A fitted model's guesses for real and hypothetical materials (not calculations)

MoBi₂AgO₈ (No. 65) / ML-r2SCAN / elastic constant (C66) 13.4 GPa
Pd₇Ni₃ (No. 12) / ML-r2SCAN / largest atomic moment 1.13 μB
Al₃W₄TiLa₂ (No. 115) / ML-r2SCAN / colour CIELAB (L*) 78.6
Bi₄Ni₄Hf₃ (No. 121), Pb atom occupying a Bi lattice site (Pb_{Bi}), in the growth regime where the defect forms most readily / ML-r2SCAN with HSE06 band edges (remark: further charges may be stable) / formation energy with Fermi level at valence band top (charge 0) 0.73 eV
TaGa₃Sr₃Si₂S₁₄ (No. 150) / ML-r2SCAN / distance to the next valence band 0.008 eV
HgMgSmNaS₄(212) surface (No. 6), from the bulk band edges / ML-r2SCAN (remark: 4f levels left out) / electron affinity 3.60 eV
Au₂Ag₂SrBa (No. 164) / ML-r2SCAN / absorption of a small sphere in water (700 to 1350 nm) 8.31 μm²/μm³
Hf₂LiN₃ (No. 164) / ML-r2SCAN / predicted least direct gap 2.44 eV
Y₂RaTe₄ (No. 1) / ML-HSE06 / predicted band gap with spin-orbit coupling 1.33 eV
InAs0.1875P0.8125/In0.5625Al0.4375As on InAs0.125P0.875(001) / ML-HSE06 + SOC / predicted second layer's gap 1.27 eV
CaLaCo2Al4 (Amm2) / ML-r2SCAN / universal anisotropy index 0.95
C₂₀H₂₆SnN₄O₁₂W₂(011) surface (No. 2) / ML-r2SCAN+rVV10 / tensile surface stress averaged over directions 0.09 N/m
AlPt₂Y (No. 194) / ML-r2SCAN / density 11.2 g/cm³
Ga₄Zn₂Mn₃Ti₉ (No. 62) / ML-r2SCAN / states at the Fermi level 0.553 per eV per atom
IrRuTi₂ (No. 123) / ML-r2SCAN / Debye temperature 403 K
MgIBr (P3m1) / ML-r2SCAN+rVV10 shifted to the HSE06 gap / onset of direct absorption at 10 per μm 5.64 eV
Ba2AsP2 (Fmmm) / ML-r2SCAN+rVV10 / electron mass (along c) 0.56 m_e
V6BeSi (Pm-3) / ML-r2SCAN / absorption of a small sphere in water (400 to 700 nm) 11.0 μm²/μm³
amorphous Mg₂₀Se₇₂Bi₈ / ML-r2SCAN+rVV10 (remark: a learned potential made the glass) / mean bond length 2.490 Å
ZnCdTh₂As₂N₂ (No. 49) / ML-r2SCAN+rVV10 / density 8.71 g/cm³
V3Pd (P63mc) / ML-r2SCAN / vibrational free energy (1000 K) -340 meV/atom
La8Mg3AlZn4Ag4 (P21/m) / ML-r2SCAN / width of hyperbolic range 0.000 eV
FeLi₅S₄ (No. 13) / ML-r2SCAN / magnetic moment 0.000 μB/atom
Cu₅Pt₂Rh (No. 139) / ML-r2SCAN / reflectance (633 nm) 66.8 %